We used a machine-learned model to estimate what the named method would give for every value below; these are not calculations or measurements. Some random noise has been added.

Note on silicon containing one Mg atom in place of a host Si atom and P at a site normally held by Si as nearest neighbours: pair binding energy (energy of the isolated neutral defects minus that of the neutral pair) with ML-predicted HSE06 is 1.8 eV.
According to ML-predicted HSE06, the pair binding strength (energy by which the neutral pair lies below its separate neutral constituents) for C occupying one O site adjacent to one Br atom in place of a host O atom in cuprite Cu2O equals 2.40 eV.
The value we adopt for the ML-predicted r2SCAN energy of segregation (dopant at the optimal interface site minus dopant in the semiconductor) of an interstitial Ta atom at the interface between VPt3 (relaxed from COD 2311011) and SiGe(001) (remark: an idealized interface) is -3.05 eV.
Based on ML-predicted HSE06, the defect-pair binding energy (all species neutral, positive for attraction) for the nearest-neighbour pair of an interstitial S atom and Sr substituting for Zn in zinc-blende ZnSe is estimated at 1.00 eV.
Turning to the Ag(111)/Ti-ended Ti5Si3(0001) (Mn5Si3 structure) interface after the addition of 2.1 Si atoms per square nanometre (remark: not checked against measurements), the ML-predicted r2SCAN relaxed film-substrate work of separation amounts to about 1.7 J/m².
For a substitutional Ge atom and a substitutional Zn atom in adjacent positions in the silicon lattice, the ML-predicted HSE06 binding energy (energy released when two neutral defects form a neutral pair) is 0.3 eV.
